A fitted model's guesses for real and hypothetical materials:

| compound | symmetry | system | method | remark | result |
|---|---|---|---|---|---|
| In10As3P3Se6 | P-1 | - | ML-DFT-HSE06 | - | electronic dielectric constant 8.3 |
| FeSe (iron monoselenide) | R3m | As at the Se position | ML-DFT-HSE06 | further charges may be stable | (0/-1) thermodynamic transition level above the valence band edge 0.40 eV |
| NaSnO3 | C2/c | - | ML-DFT-r2SCAN | - | isotopically pure average lattice thermal conductivity at 300 K (r2SCAN, BTE) 3.5 W m-1 K-1 |
| Au3Ba4Ra2Sb3 | P1 | - | ML-r2SCAN+rVV10 | - | bulk modulus B_0 33.0 GPa |
| amorphous Hf0.52Te0.22Ti0.17Sr0.09O1.91 | - | - | ML-r2SCAN with HSE06's shift | a learned potential made the glass; this method failed a lab check | predicted optical band gap (Tauc) 4.03 eV |
| PtAs4 | P2_1/c | - | ML-DFT-r2SCAN | - | formation energy -0.25 eV per atom |
| ZnNi6Pr12(110) surface | Im-3 | - | ML-DFT-r2SCAN | - | E_surf 0.91 J m⁻² |
| amorphous Se0.58S0.27Ga0.15 | - | - | ML-r2SCAN with HSE06's shift | a learned potential made the glass; this method failed a lab check | predicted optical band gap (Tauc) 1.42 eV |
| BiLaSr | P4/nmm | - | ML-DFT-PBEsol | - | bulk modulus B_0 37.7 GPa |
| Ag(110)/ML PtSe2 contact | - | - | ML-r2SCAN+rVV10 with HSE06 band edges | this method failed a lab check | electron injection barrier 0.70 eV |
| amorphous Ge0.37Se0.31Sb0.18As0.14 | - | - | ML-r2SCAN with HSE06's shift | a learned potential made the glass; this method failed a lab check | predicted optical band gap (Tauc) 0.52 eV |
| Ag12Ga3Cr2As3S20 | I4mm | - | ML-DFT-r2SCAN | - | ħω_p 0.88 eV |